# Machine-learning estimates for known or invented materials (not calculations)

Q: What does ML-DFT-r2SCAN give for BaMg2In2 (P4/nmm)?
A: The ωp is 4.32 eV.

Task: estimate the ML-DFT-r2SCAN result for TiFe4Al3 intermetallic (P4/mmm).
Answer: ωp 2.82 eV

Q: What does ML-r2SCAN+rVV10 give for LaAl2Ga2Bi7 intermetallic (C2/m)?
A: The ωp is 4.20 eV.

Task: estimate the ML-DFT-r2SCAN result for Ba3Pd4In4 (Pm).
Answer: ωp 2.85 eV

Task: estimate the ML-DFT-r2SCAN result for MgCuAgGa (Cmmm).
Answer: ωp 7.69 eV

Task: estimate the ML-r2SCAN, from the Fermi surface result for Sc2SnHf3 (P-3m1).
Answer: ⟨ωp⟩ 2.68 eV

Task: estimate the ML-DFT-r2SCAN result for BaPdCuFe2 (I-4m2).
Answer: ωp 3.12 eV

Q: What does ML-DFT-r2SCAN give for Sc4CaHf2 (R-3m)?
A: The ωp is 1.95 eV.

Q: What does ML-DFT-r2SCAN give for the cesium scandium carbide CsSc19C14 (I4/m)?
A: The ωp is 1.13 eV.

Q: What does ML-r2SCAN, from the Fermi surface give for TaNb5Ag2PdRh3 (P4/mmm)?
A: The ⟨ωp⟩ is 4.84 eV.

Task: estimate the ML-DFT-r2SCAN result for Hf5PtZn4 intermetallic (P4/mmm).
Answer: ωp 2.67 eV

Q: What does ML-DFT-r2SCAN give for Mg8IrPd2 intermetallic (Immm)?
A: The ωp is 5.04 eV.

Q: What does ML-DFT-r2SCAN give for PtZn3 intermetallic (Pm-3n)?
A: The ωp is 5.49 eV.

Q: What does ML-DFT-r2SCAN give for the barium aluminum tin oxide Ba2Al3Sn4O3 (C2/m)?
A: The ωp is 3.13 eV.

Q: What does ML-DFT-r2SCAN give for Sc5Ga2Pd2 intermetallic (Cmce)?
A: The ωp is 2.04 eV.

Q: What does ML-DFT-r2SCAN give for Sr2MgInGa8Au3 (R-3m)?
A: The ωp is 4.67 eV.